calcium bromide iodide in P3m1 by ML-HSE06 with spin-orbit coupling where it matters, averaged at 300 K -> avg. m$_{h}$* at the HSE06 level 1.14 m0
Ti5MoPd4 in P4/mmm by ML-r²SCAN -> estimated E$_{g}$ 0.00 eV
Na$_{3}$Ag$_{14}$GaBr$_{18}$ in P31m by ML-r²SCAN+D4 -> ΔH$_{f}$ -0.61 eV/atom
Sr$_{2}$AgO$_{2}$F in Pnma, vacancy on the F sublattice (VF) by ML-DD-RSH-CAM (remark: further charges may be stable) -> transition level ε(0/-1) measured from the VBM 4.60 eV
non-crystalline silicon yttrium aluminum oxide (Y/(Si+Y+Al) = 0.11, Al/(Si+Y+Al) = 0.04) by ML-r²SCAN (remark: a learned potential made the glass) -> formation energy -3.00 eV/atom
GdBiSe$_{3}$(11-20) surface in R3m by ML-r²SCAN+rVV10 -> surface energy per unit area 0.75 J m-2
Ac2Th2O7 in Fd-3m, (211) surface by ML-r²SCAN+rVV10 -> surface energy per unit area 1.48 J m-2
NiSc$_{2}$Ga$_{2}$O$_{7}$(11-20) surface in P6$_{3}$mc by ML-r²SCAN -> surface energy per unit area 1.32 J m-2
Ti$_{3}$C$_{2}$H$_{2}$(11-20) surface in R-3m by ML-LDA -> vacuum work function 3.83 eV
LaN$_{4}$(112) surface in I4$_{1}$/amd by ML-r²SCAN+rVV10 -> surface energy per unit area 0.69 J m-2
film of Zr$_{0.5}$Sn$_{0.5}$O$_{1.71}$N$_{0.19}$ on GaN by ML-r²SCAN with hybrid band edges (remark: a learned potential made the glass; this method failed a lab check) -> electron tunneling barrier -0.01 eV
interface between Pd$_{3}$Pb and Ga$_{2}$AsP(110) by ML-r²SCAN -> γ$_{int}$ 0.29 J m-2
Mg$_{5}$Au$_{2}$Ge$_{2}$ in P4/nmm by ML-r²SCAN -> estimated E$_{g}$ 0.00 eV
In$_{2}$Zr$_{6}$C$_{7}$(0001) surface in P6$_{3}$/mmc by ML-r²SCAN -> surface energy per unit area 0.32 J m-2
BaLu$_{4}$V$_{2}$WO$_{11}$(20-1) surface in C2/m, from the bulk band edges by ML-HSE06 -> ionization energy 3.17 eV
strontium magnesium disilicate(101) surface in P-42$_{1}$m by ML-r²SCAN -> ionization energy 5.59 eV